Estimated by a model fitted to DFT

compound, space group, system, functional, result
HfZrO4, Pc, "Ca on Zr's site next to Ta on Hf's site, an ordered alloy", ML-HSE06, binding energy in the neutral charge state 3.59 eV
3C-SiC, F-43m, Ga on Si's site next to Sn on Si's site, estimated HSE06, binding energy for all-neutral constituents -0.02 eV
monoclinic HfO2, -, Na atom occupying a Hf site beside substitutional Be on the Hf sublattice, estimated HSE06, binding energy with the Fermi level at the host's own trapped hole's level 0.99 eV
θ-Al2O3, -, N on O's site next to Ta on Al's site, surrogate HSE06, fixed-charge binding energy (q = +3) -1.14 eV
wurtzite GaN, -, Se on N's site next to interstitial Li, ML-estimated HSE06, binding energy with pair and constituents neutral -0.35 eV
Ge-I, -, O_i defect as a nearest neighbour of the F_Ge substitutional defect, estimated HSE06, binding energy (positive if they attract) (F_Ge(0) + O_i(0) → F_Ge–O_i(0)) 1.14 eV
bulk 2H-WSe2, -, Ti_W substitution beside substitutional Be on the W sublattice, surrogate HSE06, binding energy for Be_W(0) + Ti_W(0) → Be_W–Ti_W(0) 0.59 eV
C, Fd-3m, empty C lattice site with the Ge_C substitutional defect as its nearest neighbour, surrogate HSE06, binding energy (positive if they attract) (Ge_C(0) + v_C(-2) → Ge_C–v_C(-2)) 8.46 eV
2H-MoS2, -, Na_Mo-Re_Mo pair, surrogate HSE06, binding energy (positive if they attract) (Na_Mo(-2) + Re_Mo(+1) → Na_Mo–Re_Mo(-1)) 1.12 eV
silicon, -, Au_Si-Pt_Si complex, surrogate HSE06, stabilization energy of the pair in Au_Si(0) + Pt_Si(+1) → Au_Si–Pt_Si(+1) 1.4 eV
B4 ZnO, -, Ti occupying one Zn site and a single H interstitial on neighbouring sites, ML-predicted HSE06, charge-neutral pair binding energy -0.34 eV
α-quartz SiO2, -, single Hf atom replacing Si adjacent to Lu on the Si sublattice, estimated HSE06, binding energy with the Fermi level at the conduction band's bottom -0.15 eV
wurtzite AlN, -, nearest-neighbour pair of a single Li interstitial and a vacant N site, surrogate HSE06, complex binding energy for total charge 0 2.12 eV
bixbyite In2O3, Ia-3, gallium on the indium site paired with interstitial nickel, estimated HSE06, binding energy with the Fermi level at the host's own trapped hole's level 0.28 eV
rutile (TiO2), -, nearest-neighbor pair of interstitial cobalt and antimony on the titanium site, ML-predicted HSE06, E_B (neutral) 0.11 eV
rhombohedral LaAlO3, R-3c, As_O-Si_Al complex, estimated HSE06, binding energy (positive if they attract) (As_O(+7) + Si_Al(+1) → As_O–Si_Al(+8)) -0.88 eV
β-Ga2O3, -, As on O's site next to Hf on Ga's site, ML-estimated HSE06, binding energy of the neutral pair 1.75 eV